ML estimates for possibly hypothetical materials:

1. a-Ge24Si8S68: ML-r²SCAN+rVV10 (remark: a learned potential made the glass) Young's modulus E 13 GPa
2. amorphous Si58Ta42 oxynitride with 38% N: ML-r²SCAN+rVV10 (remark: a learned potential made the glass) Young's modulus E 121 GPa
3. amorphous Zr49Cu51: ML-DFT-r2SCAN (remark: a learned potential made the glass; the modulus is about 15% above a fully relaxed glass's) Young's modulus E 76 GPa
4. amorphous 69.5SiO2-22B2O3-8.5TeO2 (mol%): ML-r²SCAN+rVV10 (remark: a learned potential made the glass) Young's modulus E 44 GPa